A fitted model's guesses for materials that may not exist:

We ran ML-hybrid DFT (HSE06) on the (110) surface plane of Pb$_{3}$ZrO$_{5}$ (space group P2$_{1}$/c, monoclinic) (from the bulk band edges) and found that its E$_{vac}$ − E$_{VBM}$ is 5.33 eV.

When the (110) surface of Li3Ga7N8 (space group Pmc21) (from the bulk band edges) is calculated with ML-DFT (r2SCAN), the E$_{vac}$ − E$_{VBM}$ is 4.99 eV.

When the (10-17) surface plane of FeCl$_{3}$ (space group R-3, rhombohedral) (from the bulk band edges) is calculated with ML-hybrid DFT (HSE06), the E$_{vac}$ − E$_{VBM}$ is 8.76 eV.

We ran ML-DFT (r2SCAN) on the (11-1) surface of Cr2(AsO4)F (space group C2/c) (from the bulk band edges) and found that its E$_{vac}$ − E$_{VBM}$ is 5.18 eV.

We ran ML-hybrid DFT (HSE06) on the (310) surface of Y4Ag3F18 (space group I-43m) (from the bulk band edges) and found that its E$_{vac}$ − E$_{VBM}$ is 9.24 eV.

When the (101) surface plane of Ga$_{2}$GeSe (space group I-42d, tetragonal) (from the bulk band edges) is calculated with ML-hybrid DFT (HSE06), the E$_{vac}$ − E$_{VBM}$ is 5.08 eV.

When the (30-1) surface plane of Zn$_{2}$Al$_{2}$Se$_{5}$ (space group C2, monoclinic) (from the bulk band edges) is calculated with ML-DFT (r2SCAN), the E$_{vac}$ − E$_{VBM}$ is 6.34 eV.

When the (010) surface plane of Ca$_{2}$BiInO$_{6}$ (space group P2$_{1}$/c, monoclinic) (from the bulk band edges) is calculated with ML-DFT (r2SCAN), the E$_{vac}$ − E$_{VBM}$ is 6.86 eV.

When the (100) surface of Sr2CaAsN (space group P4/mmm) (from the bulk band edges) is calculated with ML-r2SCAN+rVV10, the E$_{vac}$ − E$_{VBM}$ is 1.94 eV.

We ran ML-hybrid DFT (HSE06) on the (001) surface of GeMo2O8 (space group C2/c) (from the bulk band edges) and found that its E$_{vac}$ − E$_{VBM}$ is 9.52 eV.

We ran ML-hybrid DFT (HSE06) on the (110) surface of GeC (space group F-43m) (from the bulk band edges) and found that its E$_{vac}$ − E$_{VBM}$ is 6.14 eV.

When the (211) surface of Gd2Si2O7 (space group Fd-3m) (from the bulk band edges) is calculated with ML-hybrid DFT (HSE06), the E$_{vac}$ − E$_{VBM}$ is 7.30 eV.

When the (102) surface of K3GeBS5 (space group P-1) (from the bulk band edges) is calculated with ML-hybrid DFT (HSE06), the E$_{vac}$ − E$_{VBM}$ is 5.17 eV.

When the (010) surface plane of YWO$_{4}$ (space group Cmmm, orthorhombic) (from the bulk band edges) is calculated with ML-r2SCAN+U, the E$_{vac}$ − E$_{VBM}$ is 5.90 eV.

We ran ML-hybrid DFT (HSE06) on the (100) surface of SrBeF4 (space group Pnma) (from the bulk band edges) and found that its E$_{vac}$ − E$_{VBM}$ is 9.50 eV.

We ran ML-r2SCAN+rVV10 on the (11-20) surface plane of Tl$_{3}$PbAl$_{7}$S$_{13}$ (space group R3c, rhombohedral) (from the bulk band edges) and found that its E$_{vac}$ − E$_{VBM}$ is 6.37 eV.